ML estimates for possibly hypothetical materials.

Calculations on LaSc2As3 in P-3m1 with ML-r2SCAN yield a volumetric mass density of 5.32 g/cm3.

Calculations on Y₄PdRh₃ in I4/mmm with ML-r2SCAN yield a volumetric mass density of 7.98 g/cm3.

With ML-r2SCAN+rVV10, we obtain for C₈H₁₂CuAs₆O₆ in P1̄ a volumetric mass density of 2.83 g/cm3.

With ML-r2SCAN+rVV10, we obtain for TlBrO₇Se in P1̄ a volumetric mass density of 5.15 g/cm3.